Estimates, from a fitted model

# ML-estimated formation enthalpy [eV per atom]; ML-estimated Debye temperature [K]; ML-estimated thermal conductivity [W/(m K)]; ML-estimated highest Γ-point phonon frequency [cm⁻¹]
Cs2KScI6 = -1.66, 113, 0.50, 200
K2Si2Se5 = -0.98, 164, 1.0, 512
SrIrW3O12 = -2.11, 306, 2.2, 988
silver bifluoride = -1.38, 167, 1.1, 1535
Sn5O2(TaO4)2 = -2.05, 242, 2.2, 789
GdCo0.98Mg0.02O2.968 = -2.60, 464, 5.2, 666
Mg0.99Sn0.01O = -3.10, 927, 32, 433
K2GePdBr4Cl4 = -1.24, 143, 0.62, 371
silver arsenide = 0.03, 195, 21, 164
sulfur monoxide (Pnnm, no. 58) = -0.85, 215, 4.3, 957
Rb2H2SO5 = -1.76, 245, 0.9, 2412
HfO (C2/m) = -2.81, 409, 10, 499
Cu1.29NbSb0.71 = -0.24, 291, 11, 261
cesium pertechnetate = -1.78, 170, 1.5, 936
NaO17SbSm6Ta2 = -3.32, 421, 1.3, 806
Cs0.5Rb0.5O1.87 = -1.00, 148, 0.9, 1111